{"compound": "Nb2Tm2O7", "space_group": "Fd-3m", "method": "ML-r2SCAN+U", "largest phonon band gap [1/cm]": 42}
{"compound": "Sn2Co3Se2", "space_group": "R-3m", "method": "ML-r2SCAN", "largest phonon band gap [1/cm]": 6}